Predictions of a model fitted to DFT (not first-principles results).

amorphous Si70Sr14Mg13La3 oxynitride with 31% N was studied in ML-r2SCAN (remark: a learned potential made the glass), where its estimated gap with tail states equals 3.45 eV. non-crystalline Al₀.₅₆La₀.₃₁Sc₀.₁₃O₀.₉₄₇N₀.₃₆₈ was studied in ML-r2SCAN (remark: a learned potential made the glass), where its estimated gap with tail states equals 2.90 eV. Within ML-HSE06, amorphous Al55Si33Sr12 oxynitride with 37% N (remark: a learned potential made the glass) is found to have an estimated gap with tail states of 4.10 eV. amorphous As40Sb22Se38 was studied in ML-r2SCAN+D3 (remark: a learned potential made the glass), where its estimated gap without tail states equals 1.35 eV. Within ML-r2SCAN, non-crystalline 69.2Sc₂O₃·17.8Al₂O₃·13.1TiO₂ (remark: a learned potential made the glass) is found to have an estimated gap with tail states of 3.54 eV. Within ML-HSE06, amorphous La61Si39 oxynitride with 37% N (remark: a learned potential made the glass) is found to have an estimated gap with tail states of 3.81 eV. Within ML-r2SCAN, non-crystalline 97.4SiO₂·2.6Sc₂O₃ (remark: a learned potential made the glass) is found to have an estimated gap with tail states of 5.10 eV. Within ML-r2SCAN, amorphous Si74Ta16La10 oxynitride with 22% N (remark: a learned potential made the glass) is found to have an estimated gap with tail states of 2.81 eV. Within ML-r2SCAN+D3, non-crystalline Ge₁₃As₄₁S₄₆ (remark: a learned potential made the glass) is found to have an estimated gap without tail states of 1.86 eV. non-crystalline Ge₄₁Si₆Se₅₃ was studied in ML-r2SCAN+D3 (remark: a learned potential made the glass), where its estimated gap without tail states equals 1.60 eV. a-Ge0.66Al0.34O1.29N0.36 was studied in ML-r2SCAN (remark: a learned potential made the glass), where its estimated gap with tail states equals 2.91 eV. non-crystalline Ge₉Sb₂₃Te₆₀Se₈ was studied in ML-r2SCAN+D3 (remark: a learned potential made the glass), where its estimated gap without tail states equals 0.97 eV.